Estimated by a model fitted to DFT

- marcasite-type NiSb2(010)/fcc Cu(111): estimated r2SCAN+rVV10 work per unit area to separate the interface into two free surfaces 1.8 J/m²
- film of Y(0001) on rhombohedral oxyfluoride-type YOF(0001): estimated r2SCAN+rVV10 (remark: this method failed a lab check: a work of adhesion's change between two substrates) reversible work per unit area to separate the interface into two free surfaces 0.85 J/m²
- monoclinic TaTe2(20-1)/cubic ScPt(110): estimated r2SCAN+rVV10 work per unit area to separate the interface into two free surfaces 1.3 J/m²
- film of Mg(0001) on monazite-type LaPO4(010): estimated r2SCAN+rVV10 (remark: this method failed a lab check: a work of adhesion's change between two substrates) reversible work per unit area to separate the interface into two free surfaces 0.52 J/m²
- TiO2(101) [I4_1/amd]/rhombohedral GeTe(11-20): estimated r2SCAN+rVV10 work per unit area to separate the interface into two free surfaces 0.38 J/m²
- orthorhombic Ni3B(011)/B2 TiTc(110): estimated r2SCAN+rVV10 work per unit area to separate the interface into two free surfaces 4.86 J/m²
- tetragonal CoSn2(101)/orthorhombic Pd3S(001): estimated r2SCAN+rVV10 work per unit area to separate the interface into two free surfaces 2.42 J/m²
- hexagonal Tm(0001)/hexagonal Ru7B3(0001): estimated r2SCAN+rVV10 work per unit area to separate the interface into two free surfaces 4.75 J/m²
- perovskite CaSnO3(001)/orthorhombic LaScO3(100): estimated r2SCAN+rVV10 work per unit area to separate the interface into two free surfaces 2.99 J/m²
- P63/mmc Ru(0001) on P-3m1 SrZn2P2(0001): estimated r2SCAN+rVV10 (remark: this method failed a lab check: work of separation) work per unit area to separate the interface into two free surfaces 2.41 J/m²
- Immm Nb3B4(101) on I4/m Ga2Te5(100): estimated r2SCAN+rVV10 (remark: this method failed a lab check: work of separation) work per unit area to separate the interface into two free surfaces 2.09 J/m²
- I41md NbP(001) on Pnma PdSi(101): estimated r2SCAN+rVV10 work per unit area to separate the interface into two free surfaces 3.68 J/m²
- film of TiN(001) on Ti-terminated 211 MAX-type Ti2GaC(0001): estimated r2SCAN+rVV10 (remark: this method has passed no lab check, and failed one on pairs that react) reversible work per unit area to separate the interface into two free surfaces 2.99 J/m²
- I4/mmm Ca4Bi2O(001) on Fm-3m CaO(100): estimated r2SCAN+rVV10 work per unit area to separate the interface into two free surfaces 0.72 J/m²
- cubic Pd13Te3(111)/rock-salt InTe(111): estimated r2SCAN+rVV10 work per unit area to separate the interface into two free surfaces 2.5 J/m²
- P42/mnm CoGa3(001) on F-43m AlSb(100): estimated r2SCAN+rVV10 (remark: this method failed a lab check: work of separation) work per unit area to separate the interface into two free surfaces 2.13 J/m²
- fcc Au(110)/rhombohedral RbHoS2(11-20): estimated r2SCAN+rVV10 (remark: this method failed a lab check: work of separation) work per unit area to separate the interface into two free surfaces 1.04 J/m²
- rock-salt HoS(100)/fcc Pd(110): estimated r2SCAN+rVV10 work per unit area to separate the interface into two free surfaces 3.02 J/m²
- P6/mmm SrPd5(10-10) on I-4 InPS4(100): estimated r2SCAN+rVV10 (remark: this method failed a lab check: work of separation) work per unit area to separate the interface into two free surfaces 1.89 J/m²
- film of Ru(0001) on ruthenium diboride-type RuB2(110): estimated r2SCAN+rVV10 (remark: this method has passed no lab check, and failed one on pairs that react) reversible work per unit area to separate the interface into two free surfaces 4.58 J/m²
- orthorhombic ScSi(001)/rhombohedral LaAlO3(10-14): estimated r2SCAN+rVV10 (remark: this method failed a lab check: work of separation) work per unit area to separate the interface into two free surfaces 1.6 J/m²
- orthorhombic As2O5(110)/cubic BAs(110): estimated r2SCAN+rVV10 work per unit area to separate the interface into two free surfaces 0.99 J/m²
- Pmmn RuB2(110) on Fm-3m Na2O(110): estimated r2SCAN+rVV10 (remark: this method failed a lab check: work of separation) work per unit area to separate the interface into two free surfaces 2.48 J/m²
- cubic HoTe(100)/monoclinic Gd3BiO3(100): estimated r2SCAN+rVV10 (remark: this method failed a lab check: work of separation) work per unit area to separate the interface into two free surfaces 1.05 J/m²